formula  symmetry  functional  ε2 at 1 eV excluding the intraband (Drude) term
Ni8Ge2B  C2/m, No. 12  ML-DFT (r2SCAN)  36.8
Ti4GeC2As  P-6m2  ML-DFT (r2SCAN)  32.9
Ho3AgGa3Si2  P-62m  ML-DFT (r2SCAN)  31.6
Al2Cr5Sc  Immm, No. 71  ML-DFT (r2SCAN)  27.8